Predictions of a model fitted to DFT for materials that may not exist (not calculations)

cubic Ni₂SnV in No. 225
functional: ML-r2SCAN
vibrational free energy at 100 K: 24.5 meV per atom

Ba2As3PO8 in P-62m
functional: ML-r2SCAN+rVV10
vibrational free energy at 100 K: 63.7 meV per atom

GaBi2O4Br in P4/mmm
functional: ML-r2SCAN
vibrational free energy at 100 K: 46.8 meV per atom

KLiF4 in P21/c
functional: ML-r2SCAN+U
vibrational free energy at 100 K: 42.0 meV per atom

cubic ordered Zn₀.₇₅Cd₀.₂₅S in No. 215
functional: ML-r2SCAN
vibrational free energy at 100 K: 33.0 meV per atom

monoclinic AlCuNSb in No. 9
functional: ML-r2SCAN
vibrational free energy at 100 K: 49.1 meV per atom

cubic magnesium polonide (MgPo) in No. 216
functional: ML-r2SCAN
vibrational free energy at 100 K: 15.9 meV per atom

orthorhombic NiO₄Ti₂ in No. 74
functional: ML-r2SCAN+U
vibrational free energy at 100 K: 66.0 meV per atom

hexagonal CFO₃Se in No. 190
functional: ML-r2SCAN+U
vibrational free energy at 100 K: 86.8 meV per atom

cubic Hf₂MgRu₄Zn in No. 225
functional: ML-r2SCAN
vibrational free energy at 100 K: 26.9 meV per atom

MnB2SeS3 in P1
functional: ML-r2SCAN
vibrational free energy at 100 K: 61.7 meV per atom

Zn5Bi3 in I4/mcm
functional: ML-r2SCAN+rVV10
vibrational free energy at 100 K: 4.6 meV per atom